Machine-learning estimates, not calculations

[surrogate HSE06] InP, Sc atom occupying an In lattice site next to an In vacancy defect (Sc_{In}–Vac_{In}) (remark: shallow levels aren't counted): transition level above valence band (-2/-3) = 1.02 eV
[surrogate HSE06] GaP, F atom occupying a P lattice site next to a S atom occupying a P lattice site (F_{P}–S_{P}): binding energy (positive if they attract) (F_P(+2) + S_P(+1) → F_P–S_P(+3)) = -0.49 eV
[ML-HSE06] monoclinic HfO2 (#14), N in an interstitial position next to N in an interstitial position (N_{i}–N_{i}) (remark: shallow levels aren't counted): transition level below conduction band (+2/0) = 3.34 eV
[surrogate HSE06] AlN, Ba atom occupying an Al lattice site next to a Br atom occupying a N lattice site (Ba_{Al}–Br_{N}): binding energy (positive if they attract) (Ba_Al(+1) + Br_N(+2) → Ba_Al–Br_N(+3)) = 0.03 eV
[surrogate HSE06] zircon (ZrSiO4), Cl in an interstitial position next to F in an interstitial position (Cl_{i}–F_{i}) (remark: shallow levels aren't counted): transition level above valence band (0/-1) = 3.9 eV
[ML-predicted HSE06] α-Al2O3, Li atom occupying an Al lattice site next to Co in an interstitial position (Li_{Al}–Co_{i}): binding energy (positive if they attract) (Li_Al(-2) + Co_i(+1) → Li_Al–Co_i(-1)) = 1.45 eV
[ML-estimated r2SCAN] CdTe, migration of the Ge interstitial, singly positive: migration barrier = 0.58 eV
[surrogate r2SCAN] SiC (#216), migration of the N_{Si}–Vac_{Si} pair, 3C, net charge 0: migration barrier = 6.35 eV
[ML-predicted HSE06] zinc-blende SiGe, Pd atom occupying a Si lattice site next to a Si vacancy defect (Pd_{Si}–Vac_{Si}), ordered alloy structure: binding energy (positive if they attract) (between neutral defects) = 0.68 eV
[ML-HSE06] MgO, B atom occupying a Mg lattice site next to a Se atom occupying an O lattice site (B_{Mg}–Se_{O}): binding energy (positive if they attract) (B_Mg(0) + Se_O(0) → B_Mg–Se_O(0)) = 1.51 eV
[ML-HSE06] ZnO, Ag atom occupying a Zn lattice site next to a Zn vacancy defect (Ag_{Zn}–Vac_{Zn}) (remark: shallow levels aren't counted): transition level above valence band (-2/-3) = 2.46 eV
[estimated r2SCAN] La2O3 (#164), migration of the Se_{O}–Vac_{O} pair, hexagonal, doubly positive: migration barrier = 1.16 eV
[estimated HSE06] β-Si3N4 (#176), Al atom occupying a Si lattice site next to an As atom occupying a N lattice site (Al_{Si}–As_{N}): binding energy (positive if they attract) (Al_Si(0) + As_N(+2) + h⁺ → Al_Si–As_N(+3)) = 2.02 eV
[surrogate HSE06] Ga2O3 (C2/m), P migration by the vacancy mechanism, β-phase, on O's site, paired with a vacancy of O, charge +1: migration barrier = 2.78 eV
[ML-HSE06] rutile TiO2 (#136), Mo atom occupying a Ti lattice site next to a S atom occupying an O lattice site (Mo_{Ti}–S_{O}): binding energy (positive if they attract) (Mo_Ti(+2) + S_O(+2) → Mo_Ti–S_O(+4)) = -0.14 eV
[ML-estimated HSE06] Sc2O3 (#206), migration of the Ge interstitial, bixbyite, doubly positive: migration barrier = 1.69 eV
[estimated HSE06] diamond (C), substitutional Ge atom next to Fe in an interstitial position (Ge_{C}–Fe_{i}) (remark: shallow levels aren't counted): transition level below conduction band (0/-1) = 0.92 eV
[ML-estimated HSE06] diamond-cubic Ge (Fd-3m), Au on Ge's site next to Ga on Ge's site: binding energy (positive if they attract) (Au_Ge(0) + Ga_Ge(-1) + h⁺ → Au_Ge–Ga_Ge(0)) = 0.51 eV
[ML-predicted r2SCAN] ZrO2 (#14), migration of the Pt interstitial, monoclinic, net charge +4: migration barrier = 3.5 eV
[ML-HSE06] bixbyite In2O3 (Ia-3), Ca on In's site next to N on O's site: binding energy (positive if they attract) (between neutral defects) = 1.44 eV
[ML-estimated r2SCAN] Al, migration of the K_{Al}–Vac_{Al} pair: migration barrier = 1.38 eV
[ML-HSE06] CaF2 (#225), migration of the Pd interstitial, fluorite-type, doubly positive: migration barrier = 2.02 eV
[surrogate HSE06] tetragonal GeO2, Sb atom occupying a Ge lattice site next to a Se atom occupying an O lattice site (Sb_{Ge}–Se_{O}): binding energy (positive if they attract) (Sb_Ge(+1) + Se_O(+2) → Sb_Ge–Se_O(+3)) = -0.79 eV
[ML-estimated HSE06] ZnGaInO4 (#10), B atom occupying a Ga lattice site next to a Ge atom occupying a Zn lattice site (B_{Ga}–Ge_{Zn}), ordered alloy structure: binding energy (positive if they attract) (Fermi level at the conduction band's bottom) = 0.18 eV